Q: What does ML-HSE06 + SOC give for the interface of In0.3125Al0.6875As0.375P0.625 with AlAs, pseudomorphic on In0.1875Al0.8125P(001) (remark: this method failed a lab check)?
A: The electron barrier from In0.3125Al0.6875As0.375P0.625 into AlAs is -0.02 eV.

Task: estimate the ML-HSE06 + SOC result for CdS/Hg0.125Mg0.875Se on InAs(110) (remark: this method failed a lab check).
Answer: electron barrier from CdS into Hg0.125Mg0.875Se 0.66 eV

Q: What does ML-HSE06 + SOC give for In0.75Al0.125Ga0.125P/In0.125Al0.25Ga0.625As on InAs(001) (remark: this method failed a lab check)?
A: The electron barrier from In0.75Al0.125Ga0.125P into In0.125Al0.25Ga0.625As is -0.16 eV.

Q: What does ML-HSE06 + SOC give for the interface of In0.1875Al0.75Ga0.0625N with Al0.1875Ga0.8125N, pseudomorphic on GaN(0001) (remark: this method failed a lab check)?
A: The electron barrier from In0.1875Al0.75Ga0.0625N into Al0.1875Ga0.8125N is -0.07 eV.

Q: What does ML-HSE06 + SOC give for In0.75Al0.25As/CdS0.875Te0.125 on In0.75Al0.25As(001) (remark: this method failed a lab check)?
A: The electron barrier from In0.75Al0.25As into CdS0.875Te0.125 is -0.04 eV.

Task: estimate the ML-HSE06 + SOC result for the interface of ZnTe with In0.625Al0.1875Ga0.1875As, pseudomorphic on In0.5625Al0.4375As(001) (remark: this method failed a lab check).
Answer: electron barrier from ZnTe into In0.625Al0.1875Ga0.1875As -1.28 eV

Q: What does ML-HSE06 + SOC give for the interface of Si0.46875Ge0.53125 with Si0.25Ge0.75, pseudomorphic on Ge(001) (remark: this method failed a lab check)?
A: The electron barrier from Si0.46875Ge0.53125 into Si0.25Ge0.75 is 0.23 eV.

Task: estimate the ML-HSE06 + SOC result for Al0.875Ga0.125Sb/In0.125Al0.875As0.6875Sb0.3125 on InP(001) (remark: this method failed a lab check).
Answer: electron barrier from Al0.875Ga0.125Sb into In0.125Al0.875As0.6875Sb0.3125 0.00 eV

Q: What does ML-HSE06 + SOC give for Si0.53125Ge0.46875/Si0.625Ge0.375 on AlAs(110) (remark: this method failed a lab check)?
A: The electron barrier from Si0.53125Ge0.46875 into Si0.625Ge0.375 is -0.05 eV.

Q: What does ML-HSE06 + SOC give for Ge/In0.0625Al0.9375P on GaAs(110) (remark: this method failed a lab check)?
A: The electron barrier from Ge into In0.0625Al0.9375P is -0.19 eV.

Q: What does ML-HSE06 + SOC give for In0.125Ga0.875P/GaAs0.25Sb0.75 on In0.5Ga0.5As(001) (remark: this method failed a lab check)?
A: The electron barrier from In0.125Ga0.875P into GaAs0.25Sb0.75 is 0.23 eV.

Q: What does ML-HSE06 + SOC give for InAs0.4375P0.5625/CdS0.75Se0.25 on GaAs(001) (remark: this method failed a lab check)?
A: The electron barrier from InAs0.4375P0.5625 into CdS0.75Se0.25 is -0.18 eV.

Task: estimate the ML-HSE06 + SOC result for Zn0.9375Cd0.0625Te/MgS0.4375Te0.5625 on InP(001) (remark: this method failed a lab check).
Answer: electron barrier from Zn0.9375Cd0.0625Te into MgS0.4375Te0.5625 -0.09 eV

Q: What does ML-HSE06 + SOC give for the interface of In0.125Ga0.875N with Mg0.25Zn0.75O, pseudomorphic on ZnO(10−10) (remark: this method failed a lab check)?
A: The electron barrier from In0.125Ga0.875N into Mg0.25Zn0.75O is 0.30 eV.

Q: What does ML-HSE06 + SOC give for InP0.5625Sb0.4375/AlSb on AlSb(001) (remark: this method failed a lab check)?
A: The electron barrier from InP0.5625Sb0.4375 into AlSb is 0.99 eV.

Task: estimate the ML-HSE06 + SOC result for Ge/Si0.875Ge0.125 on Si0.125Ge0.875(110) (remark: this method failed a lab check).
Answer: electron barrier from Ge into Si0.875Ge0.125 -0.38 eV

Task: estimate the ML-HSE06 + SOC result for AlAs/ZnSe on GaAs(001) (remark: this method failed a lab check).
Answer: electron barrier from AlAs into ZnSe -0.14 eV

Task: estimate the ML-HSE06 + SOC result for the interface of InN with In0.3125Al0.6875N, pseudomorphic on ZnO(10−10) (remark: this method failed a lab check).
Answer: electron barrier from InN into In0.3125Al0.6875N 1.07 eV

Task: estimate the ML-HSE06 + SOC result for the interface of Si0.1875Ge0.8125 with Si0.90625Sn0.09375, pseudomorphic on Ge0.9Sn0.1(001) (remark: this method failed a lab check).
Answer: electron barrier from Si0.1875Ge0.8125 into Si0.90625Sn0.09375 -0.51 eV

Q: What does ML-HSE06 + SOC give for the interface of Al0.25Ga0.75As0.5625P0.1875Sb0.25 with Si0.375Ge0.625, pseudomorphic on Si0.46875Ge0.53125(001) (remark: this method failed a lab check)?
A: The electron barrier from Al0.25Ga0.75As0.5625P0.1875Sb0.25 into Si0.375Ge0.625 is -0.22 eV.

Task: estimate the ML-HSE06 + SOC result for the interface of CdS0.3125Te0.6875 with AlAs0.375Sb0.625, pseudomorphic on AlSb(001) (remark: this method failed a lab check).
Answer: electron barrier from CdS0.3125Te0.6875 into AlAs0.375Sb0.625 0.61 eV

Q: What does ML-HSE06 + SOC give for the interface of Al0.875Ga0.125N with In0.1875Al0.5Ga0.3125N, pseudomorphic on AlN(0001) (remark: this method failed a lab check)?
A: The electron barrier from Al0.875Ga0.125N into In0.1875Al0.5Ga0.3125N is -1.26 eV.

Task: estimate the ML-HSE06 + SOC result for the interface of Al0.625Ga0.375Sb with In0.875Ga0.125As0.5Sb0.5, pseudomorphic on In0.875Al0.125As(001) (remark: this method failed a lab check).
Answer: electron barrier from Al0.625Ga0.375Sb into In0.875Ga0.125As0.5Sb0.5 -1.00 eV

Task: estimate the ML-HSE06 + SOC result for the interface of Hg0.3125Mg0.6875Se with Zn0.8125Mg0.1875Te, pseudomorphic on GaSb(110) (remark: this method failed a lab check).
Answer: electron barrier from Hg0.3125Mg0.6875Se into Zn0.8125Mg0.1875Te 1.25 eV